At the ML-r2SCAN with hybrid band edges level, amorphous SrTiO3 on InGaAs2 (remark: a learned potential made the glass; this method failed a lab check) shows an electron injection barrier of 2.56 eV.

At the ML-r2SCAN+rVV10 level, a LiOH (001) [P4/nmm]/BaZnF4 (010) [Cmc21] junction (remark: this method failed a lab check) shows an interfacial work of separation of 0.37 J m-2.

At the ML-r2SCAN+rVV10 with HSE06 band edges level, In (101) on Mg-terminated KMgF3 (001) shows a Schottky barrier height for electrons of 4.23 eV.

At the ML-hybrid DFT (HSE06) level, tetragonal B2BiO (P4/nmm) shows a predicted energy gap of 0.00 eV.

According to ML-DFT (r2SCAN), orthorhombic SiS3 (Imma) has a mean linear CTE at room temperature of 18.3 ppm/K.

At the ML-DFT (r2SCAN) level, a (31-1) slab of monoclinic Sc2Rh2Au3 (C2/m) shows a work function φ of 4.27 eV.

According to ML-r2SCAN+rVV10 with HSE06 band edges, Pb on Bi's site in Bi2Sn3Se6 (R-3m) (remark: further charges may be stable) has a transition level ε(0/-1) measured from the VBM of 0.00 eV.

At the ML-r2SCAN+rVV10 level, monoclinic Ba3PbCl8 (Pm) shows an electron effective mass of 1.41 mₑ.

At the ML-r2SCAN with hybrid band edges level, the a-B2Si2S7/GaN heterojunction (remark: a learned potential made the glass; this method failed a lab check) shows an electron injection barrier of 2.54 eV.

At the ML-hybrid DFT (HSE06) level, Cd2SnGeN4 (Pmn21) shows an E_form of 0.12 eV per atom.

According to ML-r2SCAN+U+rVV10, the (10-11) surface of W3TeO12 (P-6c2) has a surface energy γ of 1.07 J m-2.

According to ML-hybrid DFT (HSE06), monoclinic Y2AsCrSe7 (Cm) has an electronic contribution to the dielectric constant of 9.6.

At the ML-HSE06 + SOC level, In0.1875Al0.0625Ga0.75N/In0.125Ga0.875N on AlN(0001) (remark: this method failed a lab check) shows a conduction-band offset (second layer minus the first layer) of 0.11 eV.

At the ML-hybrid DFT (HSE06) level, orthorhombic CoCu7NiIr (Pnma) shows a predicted energy gap of 0.00 eV.

According to ML-r2SCAN+rVV10, the (110) surface of C20H14Br2 (P21/c) (from the bulk band edges) has an ionization energy of 5.41 eV.

At the ML-DFT (r2SCAN) level, tetragonal CaLa2Sn (P4/mmm) shows a shear elastic modulus of 23.9 GPa.

At the ML-DFT (r2SCAN) level, rhombohedral La2ZnIrO6 (R-3) shows an E_form of -2.46 eV per atom.

At the ML-r2SCAN+rVV10 level, amorphous HfO2/B2O3-doped SiO2 (18.8 mol% HfO2 and 4.7 mol% B2O3) (remark: a learned potential made the glass) shows a ΔE_form of -3.04 eV per atom.

At the ML-r2SCAN+U level, a (010) slab of triclinic NiAl2(P2O7)2 (P-1) (from the bulk band edges) shows an ionization energy of 8.58 eV.

At the ML-DFT (r2SCAN) level, a (112) slab of tetragonal Ge5HgS (P4/mmm) shows a work function φ of 4.51 eV.

According to ML-r2SCAN+rVV10, ML ZrS3 in contact with PdBi2 has an unrelaxed work of adhesion of 0.36 J m-2.

At the ML model of a learned potential level, amorphous Ga10Se73Te17 shows a mass per unit volume of 4.57 g/cc.

At the ML-DFT (r2SCAN) level, monoclinic BaYF5 (C2/c) shows an effective hole mass of 7.7 mₑ.

According to ML-DFT (r2SCAN), cubic ZrCoSn (F-43m) has a bulk elastic modulus of 122 GPa.